# Predictions of a model fitted to DFT for known or invented materials

- CaMn2CrF9 [Pna21, #33]: ML-r²SCAN+U vibrational Helmholtz free energy at 1000 K -288 meV/atom
- Bi2CoO3(SeO4) [Pbcm, #57]: ML-r²SCAN+U+rVV10 and HSE06 refractive index 2.05